Calculated results with some random noise added

crystal & space group & system & method & remark & result \\
\hline
corundum alumina & R3̄c, rhombohedral & migration of the Ca_Al–Va_Al pair, 4- charge state & approximate DFT-HSE06 & 2 of the search's elastic bands or relaxations gave no result, which could hide a lower path; The guest and the vacancy have formal charges of one sign, so they may repel, and be kept together only by the definition & migration barrier (within the (0 0 1) plane) 2.35 eV \\
α-quartz silica & P3₂21, trigonal & Au hopping between interstitial positions, 1+ charge state & approximate DFT-r2SCAN & - & migration barrier (along [0 0 1]) 0.22 eV \\
hcp cobalt & P6₃/mmc, hexagonal & F hopping between interstitial positions & approximate DFT-r2SCAN & - & migration barrier (in all three dimensions) 0.52 eV \\
ordered ferroelectric HZO & Pc, monoclinic & W hopping between interstitial positions, 6+ charge state & approximate DFT-r2SCAN & r2SCAN's barrier changed by -1.08 eV from the smaller supercell to the larger, so it may not be converged in the cell's size; In r2SCAN a form with the displaced host atom further from the guest, or the host further rearranged, lies up to 0.8 eV below the lowest compact form; The r2SCAN search in 96 sites also met a path whose top is at only about 2.0 eV & migration barrier (along [0 0 1]) 2.81 eV \\
TaN & P-6m2 & Ti migration by the vacancy mechanism, WC-type, on Ta's site, paired with a vacancy of Ta & approximate DFT-r2SCAN & - & migration barrier (within the (0 0 1) plane) 3.78 eV \\
diamond-cubic germanium & Fd3̄m, cubic & Ti hopping between interstitial positions, 1+ charge state, unpaired electrons: 3 & approximate DFT-r2SCAN & - & migration barrier (in all three dimensions) 1.46 eV \\
diamond-cubic silicon & Fd3̄m, cubic & B hopping between interstitial positions, 1- charge state & approximate DFT-r2SCAN & - & migration barrier (in all three dimensions) 0.6 eV \\
TiSi2 & Fddd & W migration by the vacancy mechanism, C54, on Ti's site, paired with a vacancy of Ti & approximate DFT-r2SCAN & In r2SCAN the search met a form with two or more host atoms on other elements' sites, 1.3 eV under the path's top & migration barrier (in all three dimensions) 5.38 eV \\